Estimates from a network trained on simulations for known or invented materials:

BaSO4 (Cmcm), (110) surface, from the bulk band edges
functional: ML-r2SCAN+U
ionization potential (IP): 6.9 eV